* Cd4Zn11TiSe16 [I-42m, no. 121]: ML-r²SCAN universal elastic anisotropy (AU) 0.83
* Ba8Sr6Sn3Bi16 [P-3m1, no. 164]: ML-r²SCAN universal elastic anisotropy (AU) 0.41
* K3Nb3O6(LaO3)2 [P31m, no. 157]: ML-r²SCAN universal elastic anisotropy (AU) 0.96
* BaNi2Ga2 [Cmcm, no. 63]: ML-r²SCAN universal elastic anisotropy (AU) 1.88
* CuSb2F8 [C2/m, no. 12]: ML-r2SCAN+U universal elastic anisotropy (AU) 5.0
* Mg2RhGe2 [C2/m, no. 12]: ML-r²SCAN universal elastic anisotropy (AU) 0.89
* CaNi5Sb3 [F-43m]: ML-r²SCAN universal elastic anisotropy (AU) 0.189
* SrMg [Pm-3m]: ML-r²SCAN universal elastic anisotropy (AU) 2.48
* Th4Mn2Co2NiAgP4 [C2/m, no. 12]: ML-r²SCAN universal elastic anisotropy (AU) 0.35
* Mg3(PO4)2 (magnesium orthophosphate) [Cmce, no. 64]: ML-r²SCAN universal elastic anisotropy (AU) 0.177
* NbFe7TcB6 [Cmmm, no. 65]: ML-r²SCAN universal elastic anisotropy (AU) 0.276
* Sr2La3Sm3O12 [P1, no. 1]: ML-r²SCAN universal elastic anisotropy (AU) 0.139
* KAlSb3 [P21/c, no. 14]: ML-r2SCAN+rVV10 universal elastic anisotropy (AU) 1.41
* BaBiFe2O5 [P4/nmm]: ML-r2SCAN+U universal elastic anisotropy (AU) 1.11
* Pd4Te [Fdd2]: ML-r²SCAN universal elastic anisotropy (AU) 2.16
* Sr5CaTe6 [C2/m, no. 12]: ML-r2SCAN+rVV10 universal elastic anisotropy (AU) 1.01